Surrogate-model predictions

## 2H-AlN, Si-for-Al substitution adjacent to an Al self-interstitial
ML-estimated HSE06 hybrid DFT results
pairing energy (Si_Al• + Alᵢ••• -> (Si_Al–Alᵢ)••••, isolated defects minus complex): -1.56 eV

## c-In₂O₃, Cl-for-O substitution adjacent to a Sn-for-In substitution
surrogate HSE06 hybrid DFT results
pairing energy (Cl_O• + Sn_In• -> (Cl_O–Sn_In)••, isolated defects minus complex): -0.67 eV

## zinc-blende CdTe [F4̄3m, no. 216], P-for-Te substitution adjacent to K in an interstitial position
ML-HSE06 hybrid DFT results
pairing energy (neutral defects, isolated defects minus complex): 2 eV

## β-Ga₂O₃, Br-for-O substitution adjacent to a Ti-for-Ga substitution
ML-estimated HSE06 hybrid DFT results
pairing energy (neutral defects, isolated defects minus complex): -0.04 eV

## cuprite (Cu₂O), Si-for-Cu substitution adjacent to H in an interstitial position
estimated HSE06 hybrid DFT results
pairing energy (neutral defects, isolated defects minus complex): 1.25 eV

## alpha-Ge, substitutional H adjacent to substitutional Si
ML-predicted HSE06 hybrid DFT results
pairing energy (H_Ge′′′ + Si_Ge× -> (H_Ge–Si_Ge)′′′, isolated defects minus complex): -0.02 eV

## sapphire (Al₂O₃), Cd-for-Al substitution adjacent to a W-for-Al substitution
surrogate HSE06 hybrid DFT results
pairing energy (neutral defects, isolated defects minus complex): 4.76 eV

## monoclinic ZrO2 [P21/c], Ga on Zr's site next to interstitial Co
estimated HSE06 hybrid DFT results
pairing energy (Ga_Zr′ + Coᵢ••• -> (Ga_Zr–Coᵢ)••, isolated defects minus complex): 1.53 eV

## 4H-SiC, In-for-Si substitution adjacent to a C-site vacancy
estimated HSE06 hybrid DFT results
pairing energy (Fermi energy at mid-gap, isolated defects minus complex): 2.55 eV

## 2H-WSe2 [P63/mmc], Sr on W's site next to a vacancy of W
ML-predicted HSE06 hybrid DFT results
pairing energy (Sr_W× + V_W′ -> (Sr_W–V_W)′, isolated defects minus complex): 2.56 eV

## hexagonal BN, I-for-N substitution adjacent to a Mg-for-B substitution
ML-predicted HSE06 hybrid DFT results
pairing energy (neutral defects, isolated defects minus complex): 4.2 eV

## periclase (MgO), B-for-Mg substitution adjacent to N in an interstitial position
surrogate HSE06 hybrid DFT results
pairing energy (B_Mg• + Nᵢ′ -> (B_Mg–Nᵢ)×, isolated defects minus complex): 2.71 eV

## monoclinic HfO2 [P21/c], interstitial Co next to interstitial H
ML-predicted HSE06 hybrid DFT results
pairing energy (Fermi energy at the conduction band edge, isolated defects minus complex): 0.17 eV

## sinoite (Si₂N₂O), Cl-for-N substitution adjacent to a Sb-for-Si substitution
ML-HSE06 hybrid DFT results
pairing energy (neutral defects, isolated defects minus complex): 2.33 eV

## Hf1 O4 Zr1 [Pc, no. 7], Ca-for-Hf substitution adjacent to a N-for-O substitution, ordered alloy
ML-predicted HSE06 hybrid DFT results
pairing energy (Fermi level at the host's own trapped hole's level, isolated defects minus complex): 0.62 eV

## cubic GaAs, Si-for-Ga substitution adjacent to Cr in an interstitial position
surrogate HSE06 hybrid DFT results
pairing energy (Si_Ga• + Crᵢ• -> (Si_Ga–Crᵢ)••, isolated defects minus complex): -0.25 eV

## zinc-blende InP [F4̄3m, no. 216], Cl-for-P substitution adjacent to an O-for-P substitution
ML-HSE06 hybrid DFT results
pairing energy (Cl_P•• + O_P• -> (Cl_P–O_P)•••, isolated defects minus complex): -0.33 eV

## bromellite (BeO), Cu-for-Be substitution adjacent to a Mg-for-Be substitution
ML-predicted HSE06 hybrid DFT results
pairing energy (Fermi energy at the conduction band edge, isolated defects minus complex): -0.55 eV

## C [Fd-3m], Al on C's site next to Pt on C's site
estimated HSE06 hybrid DFT results
pairing energy (neutral defects, isolated defects minus complex): 2.86 eV

## HfSiO4 [I41/amd], S on O's site next to Zr on Si's site
estimated HSE06 hybrid DFT results
pairing energy (S_O•••• + Zr_Si• -> (S_O–Zr_Si)•••••, isolated defects minus complex): 1.65 eV

## alpha-quartz SiO2 [P3221], Ge on Si's site next to interstitial Cu
ML-HSE06 hybrid DFT results
pairing energy (neutral defects, isolated defects minus complex): 1.27 eV

## A-La₂O₃, Cd-for-La substitution adjacent to an O self-interstitial
estimated HSE06 hybrid DFT results
pairing energy (Cd_La′′′ + Oᵢ′′ -> (Cd_La–Oᵢ)′′′′′, isolated defects minus complex): -0.26 eV

## wurtzite GaN, Ga-site vacancy adjacent to O in an interstitial position
ML-predicted HSE06 hybrid DFT results
pairing energy (V_Ga• + Oᵢ× -> (V_Ga–Oᵢ)•, isolated defects minus complex): 2.72 eV

## diamond cubic Si [Fd-3m], Pd on Si's site next to interstitial Na
estimated HSE06 hybrid DFT results
pairing energy (neutral defects, isolated defects minus complex): 0.86 eV